These calculated values have been blurred a little, so none is exact.

Going by approximate r2SCAN meta-GGA, the pairing energy for ($\mathrm{Si_{Ga}}$–$\mathrm{H_{i}}$)$^{2+}$ from $\mathrm{Si_{Ga}}^{+}$ + $\mathrm{H_{i}}^{+}$ (energy released on pairing) for Si on Ga's site next to interstitial H in zinc-blende GaP (F-43m) should be about 0.13 eV.
Estimated pairing energy for ($\mathrm{Ge_{Ga}}$–$\mathrm{S_{O}}$)$^{5+}$ from $\mathrm{Ge_{Ga}}^{+}$ + $\mathrm{S_{O}}^{4+}$ (energy released on pairing) for a defect pair of Ge substituting for Ga and S substituting for O (GeGa–SO) in beta-Ga$_2$O$_3$ (C2/m) (remark: Ge_Ga–S_O(+5) may not be converged; the host may rearrange around Ge_Ga–S_O(+5); S_O(+4) may not be converged; the host may rearrange around S_O(+4)) (approximate PBE0): -1.7 eV.
The pairing energy for Fermi energy at the valence band edge (energy released on pairing) for a defect pair of Ge at a substitutional site and interstitial C ($\mathrm{Ge_{Si}}$–$\mathrm{C_{i}}$) in Si, according to approximate HSE06 hybrid DFT, is 0.2 eV.
If you need the pairing energy for ($\mathrm{F_{O}}$–$\mathrm{Mo_{In}}$)$^{3+}$ from $\mathrm{F_{O}}^{+}$ + $\mathrm{Mo_{In}}^{2+}$ (energy released on pairing) for a defect pair of F substituting for O and Mo substituting for In (FO–MoIn) in bixbyite In$_2$O$_3$ (Ia$\bar{3}$), approximate r2SCAN meta-GGA gives about -1.04 eV.
For reference, the approximate HSE06 hybrid DFT pairing energy for Fermi energy at the conduction band edge (energy released on pairing) for a defect pair of Al substituting for Ge and interstitial H ($\mathrm{Al_{Ge}}$–$\mathrm{H_{i}}$) in rutile GeO$_2$ (P4$_2$/mnm) is about 0.8 eV.
With the approximate HSE06 hybrid DFT functional, the pairing energy for Fermi energy at the conduction band edge (energy released on pairing) for C on Si's site next to Hf on Si's site in α-quartz SiO2 (P3221) (remark: C_Si–Hf_Si(-2) can rearrange into a lower defect; C_Si–Hf_Si(-2) has rearranged away from the named sites; the host may rearrange around C_Si–Hf_Si(-2); C_Si–Hf_Si can rearrange into a lower defect; some electrons of C_Si(-2) may be the host's own; the host may rearrange around C_Si(-2)) works out to 2.14 eV.
The short answer is that the approximate PBE0 pairing energy for ($\mathrm{N_{O}}$–$\mathrm{Va_{In}}$)$^{3-}$ from $\mathrm{N_{O}}^{0}$ + $\mathrm{Va_{In}}^{3-}$ (energy released on pairing) for a defect pair of N substituting for O and a vacant In site (NO–VIn) in InGaZnO$_4$ (P2/m, compositionally ordered alloy) is -0.4 eV.
Approximate r2SCAN meta-GGA puts the pairing energy for ($\mathrm{N_{C}}$–$\mathrm{S_{C}}$)$^{3+}$ from $\mathrm{N_{C}}^{+}$ + $\mathrm{S_{C}}^{2+}$ (energy released on pairing) for a defect pair of N substituting for C and S substituting for C (NC–SC) in 4H-SiC at -1.30 eV.
With the approximate HSE06 hybrid DFT functional, the pairing energy for ($\mathrm{N_{B}}$–$\mathrm{H_{i}}$)$^{3-}$ from $\mathrm{N_{B}}^{-}$ + $\mathrm{H_{i}}^{-}$ + e⁻ (energy released on pairing) for a defect pair of a N antisite on the B site and interstitial H ($\mathrm{N_{B}}$–$\mathrm{H_{i}}$) in h-BN (P6$_3$/mmc) (remark: some electrons of N_B–H_i(-3) may be the host's own; N_B–H_i(-3) may not be converged; the host may rearrange around N_B(-1)) works out to about 2.35 eV.
If you need the pairing energy for ($\mathrm{B_{C}}$–$\mathrm{P_{Si}}$)$^{0}$ from $\mathrm{B_{C}}^{-}$ + $\mathrm{P_{Si}}^{+}$ (energy released on pairing) for B on C's site next to P on Si's site in 3C-SiC (F-43m), approximate HSE06 hybrid DFT gives about 1.38 eV.
